Properties predicted by machine learning for known or invented materials (not first-principles results):

compound & space group & case & functional & formation energy [eV] \\
\hline
Ag2ZnGaF7 (silver zinc gallium fluoride) & Imma & neutral vacancy on the Ga sublattice (V_{Ga}), at the Ga-rich extreme & ML-DFT (r2SCAN) & 9.1 \\
Y8Si7CO28 & Cm & neutral Si vacancy, Si-rich & ML-DFT (r2SCAN) & 13.1 \\
Lu2W3O12 (lutetium tungsten oxide) & Ia-3d & neutral vacancy on the O sublattice (V_{O}), at the O-rich extreme & ML-DFT (r2SCAN) & 5.5 \\
Y5SnTe5 (yttrium tin telluride) & C2/m & neutral vacancy on the Te sublattice (V_{Te}), at the Te-rich extreme & ML-r2SCAN+rVV10 & 4.3 \\